These calculated values have been blurred a little, so none is exact.

In approximate HSE06+SOC, the electron barrier from the first layer into the second associated with the In0.625Al0.375As0.4375P0.5625/InGaP (In fraction 0.875) interface, pseudomorphic on InP(001) is -0.2 eV.
Approximate HSE06+SOC | In0.1875Al0.8125As0.1875P0.8125/AlAs0.25P0.75 on AlAs0.25P0.75(110) | electron barrier from the first layer into the second | -0.25 eV
The electron barrier from the first layer into the second obtained with approximate HSE06+SOC for the AlP/GaAsP (P fraction 0.9375) interface, pseudomorphic on AlP(001) is about 0.69 eV.
This section concerns the Si/SiGe (Ge fraction 0.34375) interface, pseudomorphic on Si0.9375Ge0.0625(001), whose electron barrier from the first layer into the second in approximate HSE06+SOC is 0.15 eV.
Approximate dielectric-dependent hybrid+SOC predicts the electron barrier from the first layer into the second for the β-(Al0.125Ga0.875)2O3/β-Al1.25In0.25Ga0.5O3 interface, pseudomorphic on β-Al1.25In0.25Ga0.5O3(−201) to be about 0.80 eV.
The predicted electron barrier from the first layer into the second for the β-Al1.5In0.25Ga0.25O3/β-AlIn0.25Ga0.75O3 interface, pseudomorphic on β-Al1.5In0.25Ga0.25O3(001), using approximate dielectric-dependent hybrid+SOC, is about -0.3 eV.
Method: approximate HSE06+SOC; property: electron barrier from the first layer into the second; structure: the AlGaAs (Al fraction 0.9375)/In0.3125Al0.625Ga0.0625As interface, pseudomorphic on Al0.9375Ga0.0625As(001); value: 0.04 eV.
The electron barrier from the first layer into the second for Al0.625Ga0.375As/Ge on Ge(110) (remark: this method failed a lab check: barrier for electrons), according to approximate HSE06+SOC, is about -0.4 eV.
The approximate HSE06+SOC value of the electron barrier from the first layer into the second for the AlAsSb (Sb fraction 0.8125)/GaSb interface, pseudomorphic on InAs(001) is -0.5 eV.
The approximate dielectric-dependent hybrid+SOC value of the electron barrier from the first layer into the second for the Sr0.5Pb0.5Zr0.75Hf0.25O3/LaScO3 interface, pseudomorphic on LaScO3(001) (remark: this method failed a lab check: barrier for electrons) is about 0.93 eV.
[approximate HSE06+SOC] The electron barrier from the first layer into the second for the In0.5625Al0.4375As0.375P0.625/CdSSe (Se fraction 0.5) interface, pseudomorphic on InP(110) (remark: this method failed a lab check: barrier for electrons) is -0.8 eV.
Result for In0.125Al0.1875Ga0.6875Sb/InAs on InAs(001), approximate HSE06+SOC level, electron barrier from the first layer into the second: about -1.05 eV.
What does approximate dielectric-dependent hybrid+SOC give for the electron barrier from the first layer into the second of the K0.5Na0.5NbO3/KTaO3 interface, pseudomorphic on SrTiO3(001) (remark: this method failed a lab check: barrier for electrons)? about 0.75 eV.
Approximate HSE06+SOC | the HgZnSe (Hg fraction 0.375)/HgMgSe (Hg fraction 0.4375) interface, pseudomorphic on InP(001) | electron barrier from the first layer into the second | 0.1 eV
The approximate HSE06+SOC data give the electron barrier from the first layer into the second for the GaN/AlGaN (Al fraction 0.5) interface, pseudomorphic on Al0.1875Ga0.8125N(0001) as 0.62 eV.
With exchange and correlation described by approximate HSE06+SOC, the electron barrier from the first layer into the second for the InPSb (Sb fraction 0.1875)/GaAsSb (Sb fraction 0.875) interface, pseudomorphic on InAs0.1875P0.8125(001) is about 0.17 eV.
